Surrogate-model predictions

low quartz (SiO2), magnesium–sodium complex (Mg(Si)–Na(Si)); estimated DFT-HSE06 (remark: shallow levels aren't counted); trap level E_t − E_v (+1/0): 1.53 eV
monoclinic ZrO2 [No. 14], sulfur–silicon complex (S(O)–Si(O)); estimated DFT-HSE06 (remark: shallow levels aren't counted); trap level E_t − E_v (+6/+4): 2.42 eV
monoclinic HfO2, arsenic–lithium complex (As(Hf)–Li(Hf)); estimated DFT-HSE06 (remark: shallow levels aren't counted); trap level E_t − E_v (0/-2): 1.61 eV
beta-Ga2O3, lithium–oxygen complex (Li(i)–O(i)); ML-DFT-HSE06 (remark: shallow levels aren't counted); trap level E_t − E_v (+2/+1): 0.97 eV
β-Si3N4, boron–carbon complex (B(Si)–C(Si)); ML-predicted DFT-HSE06 (remark: shallow levels aren't counted); trap level E_t − E_v (0/-1): 1.65 eV
sinoite (Si2N2O), potassium–nitrogen complex (K(Si)–N(O)); ML-predicted DFT-HSE06 (remark: shallow levels aren't counted); trap level E_t − E_v (-2/-3): 4.32 eV
C [Fd-3m], Ge on C's site next to interstitial Be; ML-estimated DFT-HSE06 (remark: shallow levels aren't counted); trap level E_t − E_v (+1/0): 3.26 eV
alpha-Al2O3 [No. 167], iron–sulfur complex (Fe(Al)–S(O)); ML-predicted DFT-HSE06 (remark: shallow levels aren't counted); trap level E_t − E_v (+5/+3): 0.28 eV
hexagonal La2O3, aluminum–carbon complex (Al(La)–C(La)); surrogate DFT-HSE06 (remark: shallow levels aren't counted); trap level E_t − E_v (-1/-3): 4.06 eV
cubic In2O3, beryllium–gallium complex (Be(In)–Ga(In)); surrogate DFT-HSE06 (remark: shallow levels aren't counted); trap level E_t − E_v (+1/0): 0.96 eV
Ge, indium–zinc complex (In(Ge)–Zn(Ge)); ML-estimated DFT-HSE06 (remark: shallow levels aren't counted); trap level E_t − E_v (-2/-3): 0.61 eV
ordered Hf0.5Zr0.5O2 [No. 7], carbon–lithium complex (C(O)–Li(i)), ordered mixed crystal; surrogate DFT-HSE06 (remark: shallow levels aren't counted); trap level E_t − E_v (+5/+3): 2.74 eV